Surrogate-model predictions

When the complex formed by F replacing O and interstitial O in corundum (Al2O3) is calculated with ML-estimated HSE06 hybrid DFT (remark: shallow levels aren't counted), the transition level above valence band (+2/+1) is 0.74 eV. We ran surrogate HSE06 hybrid DFT on the complex formed by Ga replacing Si and P replacing O in alpha-quartz O2Si (remark: shallow levels aren't counted) and found that its transition level above valence band (-1/-2) is 5.49 eV. When the complex formed by Al replacing Si and Zr replacing Si in β-N4Si3 is calculated with ML-estimated HSE06 hybrid DFT (remark: shallow levels aren't counted), the transition level above valence band (-2/-3) is 5.49 eV. We ran surrogate HSE06 hybrid DFT on the complex formed by Co at an interstitial site and N at an interstitial site in InP (remark: shallow levels aren't counted) and found that its transition level above valence band (+2/+1) is 0.13 eV. We ran ML-estimated HSE06 hybrid DFT on the complex formed by Sn on a lattice site and Li at an interstitial site in cubic diamond (C) (remark: shallow levels aren't counted) and found that its transition level above valence band (+1/0) is 3.89 eV. We ran ML-HSE06 hybrid DFT on F on S's site next to interstitial Mn in 2H-MoS2 (P63/mmc) (remark: shallow levels aren't counted) and found that its transition level above valence band (+1/0) is 1.06 eV. We ran estimated HSE06 hybrid DFT on the complex formed by the Hf vacancy and Co at an interstitial site in monoclinic HfO2 (P2_1/c) (remark: shallow levels aren't counted) and found that its transition level above valence band (0/-1) is 1.75 eV. When Li on Zr's site next to interstitial F in monoclinic ZrO2 (P21/c) is calculated with estimated HSE06 hybrid DFT (remark: shallow levels aren't counted), the transition level above valence band (-2/-4) is 2.44 eV. We ran ML-predicted HSE06 hybrid DFT on the complex formed by Sn replacing Ga and Ni at an interstitial site in monoclinic Ga2O3 (remark: shallow levels aren't counted) and found that its transition level above valence band (+2/+1) is 2.74 eV. When Ti on W's site next to a vacancy of S in 2H-WS2 (P63/mmc) is calculated with ML-HSE06 hybrid DFT (remark: shallow levels aren't counted), the transition level above valence band (-1/-2) is 0.74 eV. When Ba on Ga's site next to P on N's site in wurtzite GaN (P63mc) is calculated with surrogate HSE06 hybrid DFT (remark: shallow levels aren't counted), the transition level above valence band (+1/0) is 1 eV. When the complex formed by Si replacing As and Cl at an interstitial site in cubic AsB (F-43m) is calculated with ML-estimated HSE06 hybrid DFT (remark: shallow levels aren't counted), the transition level above valence band (-1/-2) is 1.76 eV. We ran surrogate HSE06 hybrid DFT on the complex formed by Si replacing Ti and Ta replacing Ti in rutile O2Ti (remark: shallow levels aren't counted) and found that its transition level above valence band (+2/+1) is 0.29 eV. We ran ML-predicted HSE06 hybrid DFT on W on Hf's site next to interstitial Cu in HfZrO4 (Pc) (an ordered alloy) (remark: shallow levels aren't counted) and found that its transition level above valence band (+3/+2) is 2.95 eV. When the complex formed by Li replacing W and Mo replacing W in 2H-Se2W is calculated with ML-HSE06 hybrid DFT (remark: shallow levels aren't counted), the transition level above valence band (+1/0) is 0.01 eV. We ran surrogate HSE06 hybrid DFT on the complex formed by Ag replacing Al and O replacing N in AlN (remark: shallow levels aren't counted) and found that its transition level above valence band (0/-1) is 1.62 eV. When Pd on Si's site next to interstitial Cl in diamond cubic Si (Fd-3m) is calculated with ML-HSE06 hybrid DFT (remark: shallow levels aren't counted), the transition level above valence band (0/-1) is 0.98 eV. We ran ML-estimated HSE06 hybrid DFT on the complex formed by N replacing As and P replacing Ga in AsGa (remark: shallow levels aren't counted) and found that its transition level above valence band (+1/0) is 0.38 eV. We ran ML-HSE06 hybrid DFT on the complex formed by Si replacing Ce and K at an interstitial site in fluorite CeO2 (remark: shallow levels aren't counted) and found that its transition level above valence band (+2/+1) is 0.73 eV. We ran ML-predicted HSE06 hybrid DFT on the complex formed by B replacing Zn and Fe at an interstitial site in GaInO4Zn (P2/m) (an ordered alloy) (remark: shallow levels aren't counted) and found that its transition level above valence band (+3/+2) is 1.49 eV. We ran ML-predicted HSE06 hybrid DFT on the complex formed by C replacing O and Ga replacing Si in sinoite (N2OSi2) (remark: shallow levels aren't counted) and found that its transition level above valence band (+2/+1) is 0.85 eV. We ran surrogate HSE06 hybrid DFT on the complex formed by C replacing La and Mg replacing La in A-type La2O3 (remark: shallow levels aren't counted) and found that its transition level above valence band (+3/+2) is 0.45 eV. When Al on In's site next to Ga on O's site in bixbyite In2O3 (Ia-3) is calculated with ML-estimated HSE06 hybrid DFT (remark: shallow levels aren't counted), the transition level above valence band (+1/0) is 2.36 eV. When the complex formed by Ge replacing Zn and In replacing Zn in OZn is calculated with ML-HSE06 hybrid DFT (remark: shallow levels aren't counted), the transition level above valence band (+2/+1) is 1.98 eV.